# Output of a DFT surrogate

According to ML-r2SCAN meta-GGA, tetragonal Ta3Ge3Mo5RhO2 [P4/mmm] has a reflectance at the dip of 52.6 %.

At the ML-r2SCAN meta-GGA level, orthorhombic Ca5Pt2Ge2 [Cmce] shows a reflectance at the dip of 38.5 %.

At the ML-r2SCAN meta-GGA level, orthorhombic Ca2Pt2ZnAl [Ibam] shows a reflectance at the dip of 44.9 %.

At the ML-r2SCAN meta-GGA level, monoclinic Co2Ni3Al2 [C2/m] shows a reflectance at the dip of 49.2 %.

According to ML-r2SCAN meta-GGA, Nb3V3Pd2 [Im-3m] has a reflectance at the dip of 56.4 %.

At the ML-r2SCAN meta-GGA level, hexagonal YTiZn4 [P6/mmm] shows a reflectance at the dip of 42.6 %.

At the ML-r2SCAN meta-GGA level, monoclinic FeAu2Zn2Ga2 [P2/m] shows a reflectance at the dip of 58.4 %.

According to ML-r2SCAN meta-GGA, Y3ScTl12 [P4/mmm] has a reflectance at the dip of 62.0 %.

According to ML-r2SCAN meta-GGA, orthorhombic Y4SnGeC [Cmcm] has a reflectance at the dip of 37.4 %.

At the ML-r2SCAN meta-GGA level, La4Zn2Al5 [P-3] shows a reflectance at the dip of 57.2 %.

According to ML-r2SCAN meta-GGA, LaRuZnGa2 [P4/mmm] has a reflectance at the dip of 39.2 %.

According to ML-r2SCAN meta-GGA, tetragonal HfAgGa2 [P4/mmm] has a reflectance at the dip of 50.2 %.

At the ML-r2SCAN meta-GGA level, Y2Sn3P [I41/amd] shows a reflectance at the dip of 47.6 %.

At the ML-r2SCAN meta-GGA level, monoclinic Mg3In4Cr4 [C2/m] shows a reflectance at the dip of 59.4 %.

At the ML-r2SCAN meta-GGA level, cubic LaScNi31GePt [P2_13] shows a reflectance at the dip of 57.1 %.

According to ML-r2SCAN meta-GGA, tetragonal Y2V3Fe3Co4Ru2 [P4mm] has a reflectance at the dip of 56.1 %.